Machine-learning estimates, not calculations

crystal & method & remark & work of separation [J/m²] \\
\hline
HfO$_2$(111) [Fm$\bar{3}$m] on top of BaHCl(001) [P4/nmm] & estimated r2SCAN+rVV10 & - & 0.6 \\
I41/amd ScVO4(101) on R-3m NaScO2(10-14) & estimated r2SCAN+rVV10 & - & 1.1 \\
VN(100) [Fm$\bar{3}$m] on top of Pt(110) [Fm$\bar{3}$m] & estimated r2SCAN+rVV10 & - & 2.7 \\
Nb$_3$Pt(100) [Pm$\bar{3}$n] on top of VRh$_3$(100) [Pm$\bar{3}$m] & estimated r2SCAN+rVV10 & - & 5.6 \\
Ru(0001) on LiYF4(112) (scheelite structure) & estimated r2SCAN+rVV10 & this method failed a lab check: a work of adhesion's change between two substrates & 0.6 \\
TbAs(100) [Fm$\bar{3}$m] on top of Nb(110) [Im$\bar{3}$m] & estimated r2SCAN+rVV10 & - & 2.5 \\
WB(001) [I4$_1$/amd] on top of ScB$_2$(0001) [P6/mmm] & estimated r2SCAN+rVV10 & - & 4.8 \\
TaSb$_2$(20$\bar{1}$) [C2/m] on top of Pd$_4$S(110) [P$\bar{4}$2$_1$c] & estimated r2SCAN+rVV10 & - & 2.9 \\
PaIr$_3$(111) [Pm$\bar{3}$m] on top of Ba$_2$MgWO$_6$(111) [Fm$\bar{3}$m] & estimated r2SCAN+rVV10 & this method failed a lab check: work of separation & 2.2 \\
ScPt(111) [Pm$\bar{3}$m] on top of Rh(111) [Fm$\bar{3}$m] & estimated r2SCAN+rVV10 & - & 3.7 \\
TiAlN$_2$(001) [P4/mmm] [rock salt (100)] on top of PdAs$_2$(100) [Pa$\bar{3}$] & estimated r2SCAN+rVV10 & - & 2.1 \\
Fm-3m Pt(100) on Fm-3m Ca(111) & estimated r2SCAN+rVV10 & - & 4 \\
Fm-3m LaMg3(111) on Fm-3m YH2(110) & estimated r2SCAN+rVV10 & - & 1.8 \\
P-3m1 ZrTe2(0001) on P21212 Pd7Se4(010) & estimated r2SCAN+rVV10 & - & 1 \\
Nb$_3$B$_2$(110) [P4/mbm] on top of Mo$_3$B$_2$(100) [P4/mbm] & estimated r2SCAN+rVV10 & - & 5.5 \\
Pm-3m Ba3SnO(111) on F-43m GaAs(111)B & estimated r2SCAN+rVV10 & this method failed a lab check: work of separation & 2 \\
P63/mmc Pt2B(0001) on I41/amd YSi2(001) & estimated r2SCAN+rVV10 & - & 3.3 \\
interface between Nb(110) and Pd$_2$Si(11$\bar{2}$1) & estimated r2SCAN+rVV10 & this method has passed no lab check, and failed one on pairs that react & 3.8 \\
Fm-3m VN(100) on P63/mmc Sr(10-11) & estimated r2SCAN+rVV10 & - & 1.2 \\
HfW$_2$(110) [Fd$\bar{3}$m] on top of Co$_2$MnSn(110) [Fm$\bar{3}$m] & estimated r2SCAN+rVV10 & - & 4.4 \\
NdCd(111) [Pm$\bar{3}$m] on top of Be$_2$C(111) [Fm$\bar{3}$m] & estimated r2SCAN+rVV10 & this method failed a lab check: work of separation & 1.4 \\
ZrIr$_3$(100) [Pm$\bar{3}$m] on top of CoAl$_2$O$_4$(100) [Fd$\bar{3}$m] & estimated r2SCAN+rVV10 & this method failed a lab check: work of separation & 3 \\
TiAl(101) [P4/mmm] on top of Ba$_2$ZrS$_4$(001) [I4/mmm] & estimated r2SCAN+rVV10 & this method failed a lab check: work of separation & 1.5 \\
Ir(110) [Fm$\bar{3}$m] on top of AlSb(110) [F$\bar{4}$3m] & estimated r2SCAN+rVV10 & this method failed a lab check: work of separation & 3.4 \\